However they are worded, all statements below give machine-learned estimates of the named method's results, not calculations or measurements. Some random noise has been added.

Q: What is the surrogate HSE06 binding energy (separated minus paired, all defects neutral) for the nearest-neighbour configuration of a single Fe atom replacing La and a vacancy left by a missing Al atom in rhombohedral LaAlO3? A: 0.9 eV.
Based on surrogate HSE06, the defect binding energy (pair and separate parts all uncharged, positive means bound) for In0.5Ga0.5As, with In and Ga in alternate (001) planes (the real alloy is mostly random) with substitutional Te on the As site sitting right next to a single Ag interstitial is estimated at about 0.1 eV.
With exchange and correlation described by surrogate HSE06, the neutral complex binding energy for an extra O atom on the monolayer and an extra Li atom on the monolayer side by side in monolayer WSe2 is about 1.3 eV.
The predicted binding energy for substitutional Ca on the Mo site adjacent to N occupying one S site in monolayer MoS2 (remark: all defects neutral), using surrogate HSE06, is 1.1 eV.
According to surrogate HSE06, the binding energy (neutral pair relative to its separate neutral parts, positive if bound) for a complex of an interstitial Cl atom and Bi at a site normally held by O at nearest-neighbour separation in rutile SnO2 equals 3.08 eV.
The pair binding energy (energy of the isolated neutral defects minus that of the neutral pair) obtained with surrogate HSE06 for the first-neighbour pair formed by Zr on the Mo sublattice and interstitial Zr in bulk 2H-MoS2 is about 1.8 eV.
Surrogate HSE06 puts the pairwise binding energy for interstitial Mn with the Mn_Ge substitutional defect as its nearest neighbour in quartz-type GeO2 (remark: all defects neutral) at 4.7 eV.
For a single O vacancy directly beside Cl occupying one O site in rutile SnO2, the surrogate HSE06 binding energy (neutral pair relative to its separate neutral parts, positive if bound) is -0.2 eV.
The surrogate HSE06 pairing energy (isolated neutral defects minus neutral pair, positive if bound) for the nearest-neighbour pair of substitutional Pd on the Ge site and the O monovacancy in rutile GeO2 is about 2.49 eV.
The surrogate HSE06 number for the pair binding energy (neutral charge states, negative if unbound) of Ba substituting for W adjacent to substitutional P on the Se site in monolayer WSe2 is about 1.0 eV.
Entry for the first-neighbour pair formed by Fe substituting for Ga and substitutional vanadium on the Zn site in InGaZnO4: surrogate HSE06 defect binding energy (pair and separate parts all uncharged, positive means bound) = 0.9 eV.
The table lists the surrogate HSE06 association energy (energy released on pairing, with all species neutral) for the first-neighbour pair formed by a single Au interstitial and the Sb-on-C substitution in SiC (P63mc) as about 2.2 eV.
The entry for a defect pair in hafnon, HfSiO4 with Ta occupying one Hf site next to As occupying one O site records the surrogate HSE06 binding energy (drop in energy from two distant neutral defects to one neutral pair) as about 3.8 eV.
For interstitial vanadium in the first coordination shell of the Sc-on-Si substitution in orthorhombic Si2N2O, the association energy (energy released on pairing, with all species neutral) at the surrogate HSE06 level of theory is 5.93 eV.
